Machine-learning estimates, not calculations

Crystal & Functional & Remark & Work of separation [J/m²] \\
\hline
body-centered cubic molybdenum(110)/rhombohedral GST124(0001) & estimated r2SCAN+rVV10 & this method failed a lab check: work of separation & 1.9 \\
In(101) on TaN-ended TaN(10−11) (tungsten carbide structure) & estimated r2SCAN+rVV10 & this method has passed no lab check, and failed one on pairs that react & 2.1 \\
P21/m ZrTe3(10-1) on F-43m BeTe(110) & estimated r2SCAN+rVV10 & this method failed a lab check: work of separation & 0.4 \\
hexagonal molybdenum monocarbide (11-20)/tetragonal dysprosium oxytelluride (101) & estimated r2SCAN+rVV10 & this method failed a lab check: work of separation & 1.6 \\